Sb(0001) on top of YAlO3(100) / ML-r2SCAN+rVV10 (remark: this method failed a lab check) / work of separation 0.43 J/m²
Os(0001) on AlF3(11−20) (rhombohedral trifluoride structure) / ML-r2SCAN+rVV10 (remark: this method failed a lab check) / work of separation 0.35 J/m²
Cu(111) on top of V-terminated SrVO3(001) / ML-r2SCAN+rVV10 (remark: this method failed a lab check) / work of separation 1.23 J/m²
Pt(111) on top of Sr2TiO4(001) / ML-r2SCAN+rVV10 (remark: this method failed a lab check) / work of separation 1.18 J/m²
Ca(111) on top of ZrSiO4(100) / ML-r2SCAN+rVV10 (remark: this method failed a lab check) / work of separation 1.21 J/m²
Ni(001) on top of Ta2Si(112) / ML-r2SCAN+rVV10 (remark: this method failed a lab check) / work of separation 4.79 J/m²
Re(0001) on top of B-terminated Ta2B(001) / ML-r2SCAN+rVV10 (remark: this method failed a lab check) / work of separation 5.44 J/m²
CuAu(101) on top of OsB2(210) / ML-r2SCAN+rVV10 (remark: this method failed a lab check) / work of separation 2.65 J/m²
Al(111) on top of B-terminated W2B(001) / ML-r2SCAN+rVV10 (remark: this method failed a lab check) / work of separation 3.02 J/m²
Zn(0001) on top of corundum-type Ga2O3(0001) / ML-r2SCAN+rVV10 (remark: this method failed a lab check) / work of separation 0.90 J/m²
Pd(001) on top of N-terminated Ta2N(11−21) / ML-r2SCAN+rVV10 (remark: this method failed a lab check) / work of separation 3.17 J/m²
Cd(0001) on MgO(001) (rock salt structure) / ML-r2SCAN+rVV10 (remark: this method failed a lab check) / work of separation 0.50 J/m²
Pb(111) on MgO(001) (rock salt structure) / ML-r2SCAN+rVV10 (remark: this method failed a lab check) / work of separation 0.42 J/m²
CuZn(110) on Li2SiO3(100) (lithium metasilicate structure) / ML-r2SCAN+rVV10 (remark: this method failed a lab check) / work of separation 0.45 J/m²
Ga(010) on top of CaO(001) / ML-r2SCAN+rVV10 (remark: this method failed a lab check) / work of separation 0.66 J/m²
TiN(001) on top of Sr-terminated SrHfO3(010) / ML-r2SCAN+rVV10 (remark: this method failed a lab check) / work of separation 0.95 J/m²
Ag(111) on top of Nb2O5(110) / ML-r2SCAN+rVV10 (remark: this method failed a lab check) / work of separation 0.74 J/m²
La(111) on top of baddeleyite-type ZrO2(−111) / ML-r2SCAN+rVV10 (remark: this method failed a lab check) / work of separation 1.67 J/m²
CuZn(110) on top of Ti-terminated Ti2SnC(0001) / ML-r2SCAN+rVV10 (remark: this method failed a lab check) / work of separation 4.01 J/m²
Au(001) on top of Mg-terminated KMgF3(001) / ML-r2SCAN+rVV10 (remark: this method failed a lab check) / work of separation 0.50 J/m²
Pt(001) on top of Ca-terminated CaTiO3(010) / ML-r2SCAN+rVV10 (remark: this method failed a lab check) / work of separation 1.33 J/m²
Pt(001) on top of TaC(001) / ML-r2SCAN+rVV10 (remark: this method failed a lab check) / work of separation 3.71 J/m²
Ir(111) on V-ended VB2(0001) (aluminium diboride structure) / ML-r2SCAN+rVV10 (remark: this method failed a lab check) / work of separation 6.33 J/m²
Ag(111) on Li2O(111) (antifluorite structure) / ML-r2SCAN+rVV10 (remark: this method failed a lab check) / work of separation 0.56 J/m²
Cd(0001) on top of BeO(11−20) / ML-r2SCAN+rVV10 (remark: this method failed a lab check) / work of separation 0.39 J/m²
Re(0001) on SrMoO4(001) (scheelite structure) / ML-r2SCAN+rVV10 (remark: this method failed a lab check) / work of separation 1.08 J/m²
TiN(001) on CuAlO2(01−12) (delafossite structure) / ML-r2SCAN+rVV10 (remark: this method failed a lab check) / work of separation 1.09 J/m²
La(001) on top of YTaO4(−111) / ML-r2SCAN+rVV10 (remark: this method failed a lab check) / work of separation 1.42 J/m²
CuAu(101) on top of La-terminated La2SiO5(010) / ML-r2SCAN+rVV10 (remark: this method failed a lab check) / work of separation 0.84 J/m²
CoAl(110) on top of Li2O(110) / ML-r2SCAN+rVV10 (remark: this method failed a lab check) / work of separation 1.28 J/m²
Re(0001) on top of Mo-terminated Mo2B(001) / ML-r2SCAN+rVV10 (remark: this method failed a lab check) / work of separation 5.70 J/m²
Cr(110) on top of MoB2(01−12) / ML-r2SCAN+rVV10 (remark: this method failed a lab check) / work of separation 4.06 J/m²